Surrogate-model predictions

With ML-predicted r2SCAN+rVV10, we obtain for a SrTl(111)/LuPO₄(100) junction (remark: this method failed a lab check: work of separation) a work of separation of 0.85 J/m2. With ML-predicted r2SCAN+rVV10, we obtain for a TiAl(001)/RbAu(110) junction (remark: this method failed a lab check: work of separation) a work of separation of 1.74 J/m2. Calculations on a Na(111)/NiAs(101̄0) junction with ML-predicted r2SCAN+rVV10 yield a work of separation of 1.54 J/m2. With ML-predicted r2SCAN+rVV10, we obtain for a PtTe₂(0001)/FeNi₃(110) junction a work of separation of 2.19 J/m2. With ML-predicted r2SCAN+rVV10, we obtain for a t-ZrO₂(101)/ZnGeN₂(100) junction a work of separation of 1.86 J/m2. With ML-predicted r2SCAN+rVV10, we obtain for an Y₂O₃(110)/Sr₂B₂O₅(001) junction a work of separation of 2.01 J/m2. With ML-predicted r2SCAN+rVV10, we obtain for the interface between Nb(110) and SnO(001) (remark: this method failed a lab check: a work of adhesion's change between two substrates) a work of separation of 1.45 J/m2. With ML-predicted r2SCAN+rVV10, we obtain for a PdCu₃(110)/Ta₅Ge₃(110) junction a work of separation of 4.41 J/m2. Calculations on a Mo₅Si₃(110)/In(110) junction with ML-predicted r2SCAN+rVV10 yield a work of separation of 2.39 J/m2. Calculations on the interface between La(111) and TiAl-terminated Ti₃AlC(111) with ML-predicted r2SCAN+rVV10 (remark: this method has passed no lab check, and failed one on pairs that react) yield a work of separation of 2.52 J/m2. Calculations on a Zr(101̄1)/AuBr(001) junction with ML-predicted r2SCAN+rVV10 (remark: this method failed a lab check: work of separation) yield a work of separation of 3.53 J/m2. Calculations on a HfN(100)/Er(101̄1) junction with ML-predicted r2SCAN+rVV10 yield a work of separation of 2.44 J/m2. Calculations on a Pt(111)/GaSb(110) junction with ML-predicted r2SCAN+rVV10 (remark: this method failed a lab check: work of separation) yield a work of separation of 2.65 J/m2. Calculations on Pm-3m ScAl3(100) on P63/mmc Tc(0001) with ML-predicted r2SCAN+rVV10 yield a work of separation of 4.08 J/m2. Calculations on a Mo₃B₂(110)/Ti₃InN(100) junction with ML-predicted r2SCAN+rVV10 yield a work of separation of 4.74 J/m2. Calculations on a CaTiO₃(010)/triclinic HfZrO₄(001) [baddeleyite (001)] junction with ML-predicted r2SCAN+rVV10 yield a work of separation of 2.33 J/m2. With ML-predicted r2SCAN+rVV10, we obtain for a Re(0001)/TaB₂(101̄1) junction a work of separation of 4.11 J/m2. With ML-predicted r2SCAN+rVV10, we obtain for C2/m NbAs2(10-1) on P-3m1 HfTe2(0001) a work of separation of 0.36 J/m2. With ML-predicted r2SCAN+rVV10, we obtain for a monoclinic MoO₂(101̄)/NbGa₃(112) junction a work of separation of 1.5 J/m2. Calculations on Fm-3m Pt(110) on Ia-3 Sc2O3(110) with ML-predicted r2SCAN+rVV10 (remark: this method failed a lab check: work of separation) yield a work of separation of 1.8 J/m2. With ML-predicted r2SCAN+rVV10, we obtain for a ZrC(100)/NbTe₄(100) junction a work of separation of 0.85 J/m2. With ML-predicted r2SCAN+rVV10, we obtain for Fm-3m YSe(100) on Pm-3m Ni3Si(110) a work of separation of 2.48 J/m2. With ML-predicted r2SCAN+rVV10, we obtain for a Ta₃B₂(100)/InGaZnO₄(112̄0) junction (remark: this method failed a lab check: work of separation) a work of separation of 3.08 J/m2. With ML-predicted r2SCAN+rVV10, we obtain for a Ta₅B₆(010)/Pd₂Ge(101̄0) junction a work of separation of 3.97 J/m2.